Cu(SCN)2·4H2O [P3221] by ML-r2SCAN+rVV10 -> electron band mass 22.4 m_0